Estimates for ideal, clean interfaces

compound, method, remark, ideal work of separation [J/m²]
Bi(0001) with a NbC(100) overlayer, estimated r2SCAN+rVV10, -, 0.7
HfIr3(100) with a Be(0001) overlayer, estimated r2SCAN+rVV10, -, 5.39
Pm-3m LaSn3(111) on Pm-3m BaMoO3(111), estimated r2SCAN+rVV10, -, 2.07
BaF2(110) with a ZrCoBi(110) overlayer, estimated r2SCAN+rVV10, -, 1.02
Pt(001)/W5Si3(101), estimated r2SCAN+rVV10, "this method has passed no lab check, and failed one on pairs that react", 4.86
LaCuO3(01-12) with a Ni3Sn4(100) overlayer, estimated r2SCAN+rVV10, -, 2.96
CaZrO3(100) with a LuMg(100) overlayer, estimated r2SCAN+rVV10, this method failed a lab check: work of separation, 2.03
Tm2O2S(0001) with an Ir(110) overlayer, estimated r2SCAN+rVV10, this method failed a lab check: work of separation, 2.06
β-MoTe2(001) with a CuAu(110) overlayer, estimated r2SCAN+rVV10, -, 1.06
MoSe2(0001) with a PrPt2(100) overlayer, estimated r2SCAN+rVV10, this method failed a lab check: work of separation, 0.94
Pm-3m RuAl(100) on R-3m RbHoS2(0001), estimated r2SCAN+rVV10, this method failed a lab check: work of separation, 0.51
P4/mmm NbIr(101) on Fm-3m Pt(110), estimated r2SCAN+rVV10, -, 4.78
VTc(111) with an AuZn(100) overlayer, estimated r2SCAN+rVV10, -, 3.95
Tm2O2S(0001) with a LaRh2(111) overlayer, estimated r2SCAN+rVV10, this method failed a lab check: work of separation, 1.58
Fd-3m MgCu2(111) on P6422 TaSi2(0001), estimated r2SCAN+rVV10, -, 4.21
AgInTe2(001) with a Ta2Se(001) overlayer, estimated r2SCAN+rVV10, this method failed a lab check: work of separation, 0.3
Fddd BaAu2P4(001) on F-43m ZnSe(110), estimated r2SCAN+rVV10, -, 0.51
BaS(100) with a Ta2N(0001) overlayer, estimated r2SCAN+rVV10, this method failed a lab check: work of separation, 1.61
Pt(111) with an YbSi2(11-20) overlayer, estimated r2SCAN+rVV10, -, 4.24
Pm-3m TbHg(110) on Pnma BaI2(001), estimated r2SCAN+rVV10, this method failed a lab check: work of separation, 0.72
Cr(110)/V2C(111), estimated r2SCAN+rVV10, "this method has passed no lab check, and failed one on pairs that react", 3.62
Sr(001)/WSi-ended W5Si3(110), estimated r2SCAN+rVV10, "this method has passed no lab check, and failed one on pairs that react", 1.94
Fm-3m ZrC(100) on P63mc CdBr2(0001), estimated r2SCAN+rVV10, this method failed a lab check: work of separation, 0.42
Zn2SnO4(100) [spinel (110)] with a Xe(110) overlayer, estimated r2SCAN+rVV10, -, 0.28